# Properties predicted by machine learning for possibly hypothetical materials (not simulated directly)

Task: estimate the ML-r²SCAN+rVV10, from the Fermi surface result for Sr₂Au₂Bi (space group Cmmm).
Answer: ⟨ωp⟩ 4.62 eV

Q: What does ML-r2SCAN give for Hf6HoRu5 (space group Immm)?
A: The ħω_p is 3.51 eV.

Q: What does ML-r2SCAN give for Sr₂Pt₄PdGe₃ (space group P-4m2)?
A: The ħω_p is 4.20 eV.

Task: estimate the ML-r²SCAN+rVV10 result for La₃Te₂ (space group Pnma).
Answer: ħω_p 1.69 eV

Task: estimate the ML-r2SCAN result for Nb6Ni4H2IrPt2 (space group Cmmm).
Answer: ħω_p 3.46 eV

Task: estimate the ML-r2SCAN result for La4CaAg3 (space group P4/mmm).
Answer: ħω_p 3.18 eV

Task: estimate the ML-r2SCAN result for Ag5PtGa2 (space group Immm).
Answer: ħω_p 6.33 eV

Task: estimate the ML-r2SCAN result for Sc₂TiNi₂ (space group Immm).
Answer: ħω_p 3.23 eV

Task: estimate the ML-r2SCAN result for VCrFe4 (space group P-3m1).
Answer: ħω_p 3.38 eV

Task: estimate the ML-r²SCAN, from the Fermi surface result for BaMg8Al5In4Ag5 (space group P-6m2).
Answer: ⟨ωp⟩ 4.32 eV

Task: estimate the ML-r2SCAN result for CaAgAu₃ (space group I4mm).
Answer: ħω_p 5.24 eV

Task: estimate the ML-r2SCAN result for Sr3Ni6Ge2Rh2 (space group Cm).
Answer: ħω_p 2.55 eV

Q: What does ML-r2SCAN give for La3Rh2PtIn3 (space group P-62m)?
A: The ħω_p is 3.27 eV.

Task: estimate the ML-r2SCAN result for Y₁₀Tl₃Zn₆ (space group I-4m2).
Answer: ħω_p 1.76 eV

Q: What does ML-r2SCAN give for Sr3Pd3Sb (space group Cmcm)?
A: The ħω_p is 2.46 eV.

Q: What does ML-r2SCAN give for Y₆FeCo₂Ge₆ (space group C2/m)?
A: The ħω_p is 1.47 eV.

Task: estimate the ML-r2SCAN result for La₂In₂Si (space group Cmcm).
Answer: ħω_p 2.56 eV

Q: What does ML-r2SCAN give for PtCu₈ (space group P-1)?
A: The ħω_p is 6.51 eV.

Q: What does ML-r2SCAN give for Ti₂Rh₂Zn (space group P4/mbm)?
A: The ħω_p is 3.61 eV.

Task: estimate the ML-r2SCAN result for PdSrTi₂OSe₂F₂ (space group I4mm).
Answer: ħω_p 1.42 eV

Q: What does ML-r2SCAN give for SrIr3Ge2 (space group P6/mmm)?
A: The ħω_p is 5.42 eV.

Task: estimate the ML-r2SCAN result for Ga2CuAg3 (space group Pmm2).
Answer: ħω_p 7.26 eV

Task: estimate the ML-r2SCAN result for CaFeCoB2 (space group I-4m2).
Answer: ħω_p 3.00 eV

Q: What does ML-r²SCAN+rVV10 give for NaTe2F (space group Cm)?
A: The ħω_p is 3.47 eV.

Q: What does ML-r2SCAN give for BaLa3Ir (space group Imma)?
A: The ħω_p is 2.09 eV.

Task: estimate the ML-r2SCAN result for Zn₂Ga₄Fe₇Co₁₀ (space group Fmmm).
Answer: ħω_p 5.17 eV

Task: estimate the ML-r2SCAN result for CaHf₂Cr₈Co₂Sn (space group Pca2₁).
Answer: ħω_p 1.58 eV

Q: What does ML-r2SCAN give for Al₃Pd₂ (space group R-3m)?
A: The ħω_p is 5.75 eV.

Task: estimate the ML-r²SCAN, from the Fermi surface result for Sc₃Ta₆Ti₆N₈ (space group R3m).
Answer: ⟨ωp⟩ 2.78 eV

Task: estimate the ML-r2SCAN result for YPdAgZn (space group F-43m).
Answer: ħω_p 6.10 eV

Task: estimate the ML-r2SCAN result for Zr₉AlFe₂Sb₂P₂C₅ (space group P1).
Answer: ħω_p 1.60 eV

Q: What does ML-r2SCAN give for MoPd₁₄Cu (space group Fmmm)?
A: The ħω_p is 3.61 eV.